Q: What does ML-DFT-r2SCAN give for GaAl15C8S8 [C2]?
A: The effective mass (holes) is 1.25 m_0.

Q: What does ML-DFT-r2SCAN give for InSn3Sb4Pt4 [P321, #150]?
A: The modulus of elasticity in shear is 43.2 GPa.